| compound | functional | remark | result |
|---|---|---|---|
| amorphous Si60Ta25Sc15 oxide | ML-r2SCAN meta-GGA | a learned potential made the glass | estimated gap with tail states 4.01 eV |
| glassy Ga0.14As0.35Se0.12S0.39 | ML-HSE06 hybrid DFT | a learned potential made the glass | estimated gap without tail states 2.19 eV |
| glassy La0.63Al0.22Si0.09Ta0.06O1.605 | ML-r2SCAN meta-GGA | a learned potential made the glass | estimated gap with tail states 4.16 eV |
| glassy GaAlOxNy (Ga:Al = 51:49, O:N = 80:20) | ML-r2SCAN meta-GGA | a learned potential made the glass | estimated gap with tail states 2.79 eV |
| amorphous Al6Sb4Te90 | ML-HSE06 hybrid DFT | a learned potential made the glass | estimated gap without tail states 1.15 eV |
| glassy Si0.72Y0.28O1.86 | ML-HSE06 hybrid DFT | a learned potential made the glass | estimated gap with tail states 5.86 eV |
| glassy Mg0.46Si0.42Ta0.12O1.6 | ML-r2SCAN meta-GGA | a learned potential made the glass | estimated gap with tail states 4.17 eV |
| glassy Ge0.37Sb0.12Te0.39Se0.12 | ML-r2SCAN+D3 | a learned potential made the glass | estimated gap without tail states 1.02 eV |
| amorphous Mg55Ge34Ti11 oxynitride with 22% N | ML-HSE06 hybrid DFT | a learned potential made the glass | estimated gap with tail states 3.74 eV |
| glassy Sc0.6Al0.3Si0.1O1.55 | ML-HSE06 hybrid DFT | a learned potential made the glass | estimated gap with tail states 5.30 eV |
| amorphous Sn oxide | ML-HSE06 hybrid DFT | a learned potential made the glass | estimated gap with tail states 3.30 eV |
| glassy Si0.04As0.18Sb0.08S0.7 | ML-r2SCAN+D3 | a learned potential made the glass | estimated gap without tail states 1.99 eV |
| glassy As0.51Te0.49 | ML-HSE06 hybrid DFT | a learned potential made the glass | estimated gap without tail states 1.36 eV |
| glassy Y0.55Ta0.45O1.95 | ML-HSE06 hybrid DFT | a learned potential made the glass | estimated gap with tail states 4.92 eV |
| glassy Ga0.1As0.08Te0.66S0.16 | ML-r2SCAN+D3 | a learned potential made the glass | estimated gap without tail states 0.98 eV |
| glassy SiLaOxNy (Si:La = 69:31, O:N = 80:20) | ML-HSE06 hybrid DFT | a learned potential made the glass | estimated gap with tail states 4.64 eV |